Estimates, from a fitted model

For each compound: ML-estimated enthalpy of formation [eV per atom]; ML-estimated Vickers hardness [GPa]; ML-estimated θ_D [K]
RhBO₃: -1.8 17 643
Ir₀.₆₇S₁.₉₅O₀.₀₅: -0.46 9 366
Ti4In: -0.16 4.3 366
Cu₃Rh: -0.01 2.6 331
Ca₃La₆H₁₆O₂₀: -2.3 3.6 371
Re₂O₃: -1.3 16 426
SbAu2: -0.02 1.9 166
Yb₂GeO₅: -3.2 8 387
cubic Si₂Ag (Fm3̄m): 0.12 5.1 324
PBrO: -1.1 1.4 170
Fe3NCl9: -0.8 1.4 189
GaV₆Si₆: -0.48 11 657
NbO₄: -1.8 3.8 303
NbAl1.33Cu0.67: -0.43 10 477
TmVTe₄: -0.78 1.8 170
TlHF₂: -1.7 0.64 146